Rough figures, taken from calculations and perturbed at random

approximate HSE06 run on monoclinic Ga2O3, Ti on Ga's site next to a vacancy of O finished: ε(+1/0) above the valence band maximum = 3.45 eV
approximate HSE06 run on cubic Y2O3 (space group Ia-3), 1NN complex of Al occupying one Y site with Zr at a site normally held by Y finished: position of the +2/+1 level above the VBM = 0.13 eV
approximate HSE06 run on bulk 2H-MoS2, vacancy on the sulfur site beside a missing sulfur atom finished: thermodynamic 0/-1 level above the valence band = 1.16 eV
approximate HSE06 run on alpha-Al2O3 (space group R-3c), complex of Ca substituting for Al and the O vacancy at nearest-neighbour separation (remark: at or just beyond a band edge in HSE06) finished: -1/-2 charge-state transition energy above the VBM = 8.02 eV
approximate HSE06 run on monoclinic HfO2, fluorine atom at an interstitial site beside substitutional carbon on the oxygen sublattice (remark: C_O–F_i(+4) can rearrange into a lower defect; C_O–F_i(+3) can rearrange into a lower defect; C_O–F_i can rearrange into a lower defect) finished: transition level for +4/+3 relative to the VBM = 1.72 eV
approximate HSE06 run on hexagonal La2O3, extra, interstitial H atom finished: +1/-1 level relative to the VBM = 3.33 eV
approximate HSE06 run on diamond, As_C-P_C pair (remark: As_C–P_C(-1) has rearranged away from the named sites; the host may rearrange around As_C–P_C(-1); As_C–P_C(-2) has rearranged away from the named sites; the host may rearrange around As_C–P_C(-2)) finished: transition level for -1/-2 relative to the VBM = 4.91 eV
approximate HSE06 run on 4H-SiC, B_Si-Ga_Si complex finished: 0/-1 thermodynamic level (from VBM) = 0.1 eV
approximate HSE06 run on cubic BN, O_N substitution next to a vacant N site (remark: O_N–v_N can rearrange into a lower defect) finished: ε(+2/0) − E_V = 3.12 eV
approximate HSE06 run on hafnon, HfSiO4, nitrogen substituting for oxygen beside boron replacing a silicon atom (remark: B_Si–N_O(+4) has rearranged away from the named sites) finished: transition level above valence band (+4/+3) = 0.69 eV
approximate HSE06 run on zinc-blende GaP (space group F-43m), O_P-Si_Ga pair (remark: O_P–Si_Ga(-2) has rearranged away from the named sites) finished: 0/-2 thermodynamic level (from VBM) = 1.74 eV
approximate HSE06 run on rutile SnO2, Mg_Sn substitution finished: position of the 0/-1 level above the VBM = 0.86 eV
approximate HSE06 run on alpha-GaN, complex of the N vacancy and one Cd atom in place of a host Ga atom at nearest-neighbour separation finished: thermodynamic charge transition level (+2/0) from the valence band = 0.77 eV
approximate HSE06 run on bixbyite In2O3, missing O atom beside a C atom occupying an O site (remark: C_O–v_O(+8) may not be converged; C_O–v_O(+6) may not be converged; the host may rearrange around C_O–v_O(+8)) finished: +8/+6 level, VBM-referenced = 0.66 eV
approximate HSE06 run on β-Si3N4, first-neighbour pair formed by an empty N lattice site and the O_N substitutional defect (remark: O_N–v_N(+4) may not be converged; at or just beyond a band edge in HSE06) finished: location of ε(+4/+2) above the valence band edge = -0.06 eV
approximate HSE06 run on alpha-quartz SiO2, nearest-neighbour configuration of Sn on the Si sublattice and Zr occupying one Si site (remark: the host may rearrange around Sn_Si–Zr_Si(-1)) finished: 0/-1 charge-state transition energy above the VBM = 5.82 eV